Values estimated by a neural network for real and hypothetical materials (not simulated directly)

Al$_{2}$Zn$_{2}$S$_{5}$ [P2$_{1}$] by ML-r²SCAN and PBEsol+U -> ionic permittivity 2.86
HgSr$_{2}$As$_{2}$ [Cmc2$_{1}$] by ML-r²SCAN and r²SCAN+rVV10 -> ionic permittivity 8.8
TaCoSr$_{2}$S$_{6}$ [P2$_{1}$/c] by ML-r²SCAN+U and HSE06 -> ionic permittivity 32.4
YNaGe$_{2}$S$_{6}$ [Fdd2] by ML-DFT (r2SCAN) -> ionic permittivity 4.7
neodymium orthoarsenate [P2$_{1}$/c] by ML-DFT (r2SCAN) -> ionic permittivity 8.2
Fe$_{2}$RbF$_{6}$ [P4$_{2}$nm] by ML-r²SCAN+U and HSE06 -> ionic permittivity 5.6
cesium hydroselenate [P2$_{1}$/c] by ML-DFT (r2SCAN) -> ionic permittivity 3.27
Li$_{3}$Sr$_{2}$BaSb$_{3}$ [P6$_{3}$/mmc] by ML-r²SCAN and r²SCAN+rVV10 -> ionic permittivity 8.4
BaCrHgMoO8 [P1] by ML-DFT (r2SCAN) -> ionic permittivity 7.9
NiTiTeO6 [P42nm] by ML-DFT (r2SCAN) -> ionic permittivity 13.5
NiBa$_{2}$F$_{6}$ [Cmce] by ML-r²SCAN and HSE06 -> ionic permittivity 7.5
YCrS3 [P21/m] by ML-r²SCAN and r²SCAN+rVV10 -> ionic permittivity 7.7
CuCaBaO$_{3}$ [C2/m] by ML-r²SCAN and HSE06 -> ionic permittivity 9.4
Ir$_{3}$FeO$_{6}$ [R3] by ML-DFT (r2SCAN) -> ionic permittivity 5.6
GdWO4Cl [C2/m] by ML-DFT (r2SCAN) -> ionic permittivity 5.5
PdMgSeO$_{6}$ [P-62m] by ML-DFT (r2SCAN) -> ionic permittivity 5.6
Cu$_{3}$K$_{2}$FrP$_{2}$ [R-3m] by ML-r²SCAN and r²SCAN+rVV10 -> ionic permittivity 4.51
Bi$_{3}$Ga$_{4}$KO$_{11}$ [Pmmn] by ML-r²SCAN+U and HSE06 -> ionic permittivity 11.9
NpScCdO$_{6}$ [P-31c] by ML-DFT (r2SCAN) -> ionic permittivity 12.1
Rb2Mg14Ta12PdO32 [Immm] by ML-DFT (r2SCAN) -> ionic permittivity 8.8
CaCsO$_{2}$Cl [P2$_{1}$/m] by ML-r²SCAN and r²SCAN+rVV10 -> ionic permittivity 4.34
Sc$_{2}$Se$_{2}$Te [C2/m] by ML-DFT (r2SCAN) -> ionic permittivity 12.5
Ho$_{2}$MnSeO$_{8}$ [Cmmm] by ML-r²SCAN+U and HSE06 -> ionic permittivity 12.1
CuYSiS$_{3}$ [P2$_{1}$/m] by ML-DFT (r2SCAN) -> ionic permittivity 8.1